Estimates for ideal, clean interfaces

film of Ti5Se4(110) on ZnGeO3(0001)
functional: surrogate r2SCAN+rVV10
remark: this method failed a lab check: work of separation
work of separation: 0.79 J/m²